ML estimates for materials that may not exist

1. 1L-MoS$_{2}$ contacted by V (110): ML-r2SCAN+rVV10 unrelaxed work of adhesion 2.55 J m-2
2. 1L-SnSe$_{2}$ contacted by Fe (100): ML-r2SCAN+rVV10 unrelaxed work of adhesion 5.09 J m-2
3. 1L-WS$_{2}$ contacted by Y (10$\bar{1}$0): ML-r2SCAN+rVV10 unrelaxed work of adhesion 1.78 J m-2
4. 1L-arsenene contacted by NbC (100): ML-r2SCAN+rVV10 unrelaxed work of adhesion 0.82 J m-2
5. 1L-Sb$_{2}$Te$_{3}$ contacted by ZrSiTe: ML-r2SCAN+rVV10 unrelaxed work of adhesion 0.28 J m-2
6. 1L-Bi$_{2}$Se$_{3}$ contacted by Ag (111): ML-r2SCAN+rVV10 unrelaxed work of adhesion 0.78 J m-2
7. 1L-PbI$_{2}$ contacted by TiN (100): ML-r2SCAN+rVV10 unrelaxed work of adhesion 0.40 J m-2
8. 1L-ZrNCl contacted by HfTe$_{2}$: ML-r2SCAN+rVV10 unrelaxed work of adhesion 0.20 J m-2
9. 1L-SnSe contacted by ZrSiTe: ML-r2SCAN+rVV10 unrelaxed work of adhesion 0.36 J m-2
10. 1L-α-In$_{2}$Se$_{3}$ (tetrahedral In down) contacted by TaN (100): ML-r2SCAN+rVV10 unrelaxed work of adhesion 2.85 J m-2
11. 1L-SnSe contacted by TaS$_{2}$: ML-r2SCAN+rVV10 unrelaxed work of adhesion 0.45 J m-2
12. monolayer PtS2 on Ni(100): ML-r2SCAN+rVV10 unrelaxed work of adhesion 2.09 J m-2
13. 1L-PtS$_{2}$ contacted by Nb (100): ML-r2SCAN+rVV10 unrelaxed work of adhesion 6.28 J m-2
14. monolayer MoSi2N4 on Ta(111): ML-r2SCAN+rVV10 unrelaxed work of adhesion 0.61 J m-2
15. 1L-BiOBr contacted by Cu$_{3}$Au (111): ML-r2SCAN+rVV10 unrelaxed work of adhesion 0.41 J m-2
16. 1L-h-BN contacted by HfTe$_{2}$: ML-r2SCAN+rVV10 unrelaxed work of adhesion 0.25 J m-2
17. monolayer PtSe2 on As(01-12): ML-r2SCAN+rVV10 unrelaxed work of adhesion 0.37 J m-2
18. 1L-WSi$_{2}$N$_{4}$ contacted by Pb (110): ML-r2SCAN+rVV10 unrelaxed work of adhesion 0.29 J m-2
19. 1L-PtSe$_{2}$ contacted by Sn (100): ML-r2SCAN+rVV10 unrelaxed work of adhesion 0.49 J m-2
20. 1L-arsenene contacted by Au (111): ML-r2SCAN+rVV10 unrelaxed work of adhesion 0.85 J m-2
21. monolayer Bi2Se3 on PdTe2: ML-r2SCAN+rVV10 unrelaxed work of adhesion 0.30 J m-2
22. 1L-α-In$_{2}$Se$_{3}$ (octahedral In down) contacted by ZrTe$_{2}$: ML-r2SCAN+rVV10 unrelaxed work of adhesion 0.28 J m-2
23. 1L-PdSe$_{2}$ contacted by CuZn (110): ML-r2SCAN+rVV10 unrelaxed work of adhesion 1.86 J m-2
24. 1L-MoSSe (S side down) contacted by PdBi$_{2}$: ML-r2SCAN+rVV10 unrelaxed work of adhesion 0.40 J m-2
25. 1L-InSe contacted by Bi (01$\bar{1}$2): ML-r2SCAN+rVV10 unrelaxed work of adhesion 0.29 J m-2
26. 1L-PdSe$_{2}$ contacted by PtTe: ML-r2SCAN+rVV10 unrelaxed work of adhesion 0.32 J m-2
27. 1L-ZrNCl contacted by Os (0001): ML-r2SCAN+rVV10 unrelaxed work of adhesion 0.36 J m-2
28. monolayer α-In2Se3 (octahedral In down) on Au(100): ML-r2SCAN+rVV10 unrelaxed work of adhesion 0.85 J m-2
29. monolayer α-In2Se3 (tetrahedral In down) on Nb(110): ML-r2SCAN+rVV10 unrelaxed work of adhesion 5.50 J m-2
30. monolayer PdSe2 on CoSi2(111): ML-r2SCAN+rVV10 unrelaxed work of adhesion 2.07 J m-2
31. 1L-SnSe contacted by Pt (111): ML-r2SCAN+rVV10 unrelaxed work of adhesion 1.91 J m-2
32. 1L-GaS contacted by Ag (111): ML-r2SCAN+rVV10 unrelaxed work of adhesion 0.44 J m-2